Output of a DFT surrogate for possibly hypothetical materials.

When the (110) surface of Au2Ga2TeS3 in C2 is calculated with ML-r2SCAN+rVV10, the surface energy is 0.42 J/m2.
When Cl on O's site in ZnGeO3 in Cmcm is calculated with ML-HSE06 (remark: further charges may be stable), the transition level above valence band (0/-1) is 3.89 eV.
When the (11-21) surface of Y3Al5Si in P-62m is calculated with ML-r²SCAN, the surface energy is 1.22 J/m2.
We ran ML-r2SCAN+rVV10 on AsCd3At3 in Pm and found that its shear modulus is 7.5 GPa.
We ran ML-r2SCAN with HSE06 band edges on Ta2Co on Si(001) (remark: this method failed a lab check) and found that its electron barrier is 0.50 eV.
We ran ML-r²SCAN on amorphous B60N40 at 2.359 g/cm³ (remark: a learned potential made the glass) and found that its static dielectric constant is 8.6.
When the (20-1) surface of KCoPS4 in P21/c (from the bulk band edges) is calculated with ML-r2SCAN+rVV10, the ionization potential is 5.22 eV.
We ran ML-r²SCAN on TaRb2PH2O7 in P-1 and found that its electron effective mass is 3.0 m_e.
We ran ML-r2SCAN+rVV10 on a neutral Ir vacancy in Ir3SnBi2 in P63/mmc (Ir-rich) and found that its formation energy is 0.06 eV.
When a Ca2NaN(01-12) slab in P-3m1 is calculated with ML-r²SCAN, the adsorption energy of H by r2SCAN is -0.78 eV.
We ran ML-r²SCAN on an isolated Sn solute atom in zirconium in P6/mmm and found that its heat of solution from its element is -1.23 eV.
When InCu4Ga in F-43m is calculated with ML-r²SCAN, the resistivity at 300 K is 9.8 μΩ cm.
We ran ML-r2SCAN+rVV10 with HSE06 band edges on monolayer HfS2 on Cu(111) (remark: this method failed a lab check) and found that its electron barrier is 0.25 eV.
We ran ML-r2SCAN+rVV10 on SrGeN2 in R-3 and found that its static dielectric constant is 14.8.
We ran ML-r²SCAN on a NpEuO4(110) slab in I41/a and found that its surface energy is 1.01 J/m2.
We ran ML-r²SCAN on (Ca,Ge)Ox-inserted amorphous SiO2/HfO2 (inserted cations: 50% Ca, 50% Ge) (remark: a learned potential made the glass; this method failed a lab check; the HfO2 is largely crystalline) and found that its threshold shift is -0.467 V.
We ran ML-r2SCAN+rVV10 on the (111) surface of YSnAs2 in Cmcm and found that its surface energy is 0.75 J/m2.
We ran ML-RPBE on a SnNi2Sc2Hf(-122) slab in P-1 and found that its adsorption energy of H by RPBE is -0.86 eV.
When P6/mmm MgB2(10-10) on F-43m ScPdSb(100) is calculated with ML-r2SCAN+rVV10 with HSE06 band edges (remark: this method failed a lab check), the electron barrier is 0.56 eV.
We ran ML-HSE06 on a vacant beryllium site in Be4Si4SbAs7 in P1 (remark: further charges may be stable) and found that its transition level above valence band (0/-1) is 0.28 eV.
When calcium ferrite-type AlNaGeO4 is calculated with ML-GW (G0W0 from r2SCAN), the estimated band gap is 6.94 eV.
We ran ML-r²SCAN on FrLuMg7Se5S4 in P-1 and found that its formation energy is -1.65 eV/atom.
We ran ML-HSE06 on Re2Lu3Y3O16 in C2 and found that its estimated band gap is 3.03 eV.
We ran ML-r2SCAN+rVV10 on MnIr (112)/AlSb (110) (remark: this method failed a lab check) and found that its work of separation is 2.82 J/m².